Machine-learning estimates (not first-principles results).

In0.4375Ga0.5625P0.9375Sb0.0625/Al0.625Ga0.375As0.125Sb0.875 on GaSb(110)
functional: ML-HSE06 + spin-orbit coupling
remark: this method failed a lab check
valence band lineup (In$_{0.4375}$Ga$_{0.5625}$P$_{0.9375}$Sb$_{0.0625}$ measured from Al$_{0.625}$Ga$_{0.375}$As$_{0.125}$Sb$_{0.875}$): -0.2 eV

In$_{0.1875}$Ga$_{0.8125}$P–In$_{0.125}$Al$_{0.5}$Ga$_{0.375}$As heterointerface, (001) orientation, at the in-plane lattice constant of GaAs
functional: ML-HSE06 + spin-orbit coupling
remark: this method failed a lab check
valence band lineup (In$_{0.1875}$Ga$_{0.8125}$P measured from In$_{0.125}$Al$_{0.5}$Ga$_{0.375}$As): -0.1 eV

GaAs$_{0.5625}$Sb$_{0.4375}$–GaAs$_{0.375}$P$_{0.625}$ heterointerface, (110) orientation, at the in-plane lattice constant of GaAs
functional: ML-HSE06 + spin-orbit coupling
remark: this method failed a lab check
valence band lineup (GaAs$_{0.5625}$Sb$_{0.4375}$ measured from GaAs$_{0.375}$P$_{0.625}$): 0.8 eV

Al$_{0.0625}$Ga$_{0.9375}$Sb–AlAs$_{0.0625}$Sb$_{0.9375}$ heterointerface, (110) orientation, at the in-plane lattice constant of GaSb
functional: ML-HSE06 + spin-orbit coupling
remark: this method failed a lab check
valence band lineup (Al$_{0.0625}$Ga$_{0.9375}$Sb measured from AlAs$_{0.0625}$Sb$_{0.9375}$): 0.4 eV